Within ML-r2SCAN meta-GGA, BP (110) contacted by MoPt$_{2}$Si$_{3}$ is found to have an interface energy of 1.49 J/m².
Within ML-r2SCAN+rVV10, P21/m MoTe2(001) on I4/mmm Na2HgO2(110) (remark: this method failed a lab check) is found to have a work of separation of 0.32 J/m².
amorphous Si-Na-Al-O (cation ratio Si:Na:Al = 67:19:14) was studied in ML-r2SCAN with HSE06's shift (remark: a learned potential made the glass; this method failed a lab check), where its estimated Tauc gap equals 6.57 eV.
Within ML-r2SCAN+rVV10, Pm-3m RbAu(110) on C2/m Zn2V2O7(111) (remark: this method failed a lab check) is found to have a work of separation of 0.84 J/m².
Within ML-r2SCAN and r2SCAN+rVV10, Si$_{3}$BP$_{5}$ (space group P2$_{1}$, #4) is found to have an electronic permittivity of 11.3.
Sn(100) on Sc2Si2O7(111) (thortveitite structure) was studied in ML-r2SCAN+rVV10 (remark: this method failed a lab check), where its work of separation equals 0.42 J/m².
Within ML-r2SCAN meta-GGA, Ti$_{11}$CaB$_{24}$ (space group R$\bar{3}$m, #166) is found to have a shear modulus of 248 GPa.
Sulfur-site phosphorus (P$_{\mathrm{S}}$) in MgS (space group Fm$\bar{3}$m, #225) (in the growth limit that most favours this defect) was studied in ML-r2SCAN with HSE06 band edges (remark: further charges may be stable), where its formation energy with Fermi level in mid gap equals 0.90 eV.